Estimated by a model fitted to DFT

| Formula | Functional | Remark | Interface separation energy [J/m2] |
|---|---|---|---|
| SiC(100) [F-43m]/SnF3(100) | surrogate r2SCAN+rVV10 | - | 3.39 |
| Be(10-10)/BaMoO4(101) | surrogate r2SCAN+rVV10 | this method failed a lab check: work of separation | 1.01 |
| Sb(0001)/CeO2(111) | surrogate r2SCAN+rVV10 | this method failed a lab check: work of separation | 0.37 |
| PtSi(101)/NbB(111) | surrogate r2SCAN+rVV10 | - | 3.62 |
| SrSn2As2(0001)/HfSe3(001) | surrogate r2SCAN+rVV10 | this method failed a lab check: work of separation | 0.38 |
| HfRu(110)/LaCrO3(100) | surrogate r2SCAN+rVV10 | this method failed a lab check: work of separation | 3.1 |
| Fm-3m Co2FeSi(110) on Im-3m W(111) | surrogate r2SCAN+rVV10 | - | 5.22 |
| Ti4O5(101)/Nb3S4(10-10) | surrogate r2SCAN+rVV10 | - | 2.19 |
| PbS(100)/SrSnO3(101) | surrogate r2SCAN+rVV10 | - | 1.56 |
| β-W(100)/RuO2(110) | surrogate r2SCAN+rVV10 | - | 4.18 |
| HfRu(111)/CaZn2P2(0001) | surrogate r2SCAN+rVV10 | this method failed a lab check: work of separation | 2.94 |
| Mo(110)/HfB2(10-11) | surrogate r2SCAN+rVV10 | - | 4.9 |
| HfB2(0001)/YScO3(110) | surrogate r2SCAN+rVV10 | this method failed a lab check: work of separation | 2.42 |
| Pm-3m YAg(100) on I4/mcm Cr5B3(101) | surrogate r2SCAN+rVV10 | - | 3.88 |
| P6/mmm LaGa2(10-12) on R-3m KLaO2(10-14) | surrogate r2SCAN+rVV10 | this method failed a lab check: work of separation | 0.88 |
| monoclinic BiVO4(110)/Nb2O5(001) | surrogate r2SCAN+rVV10 | - | 0.93 |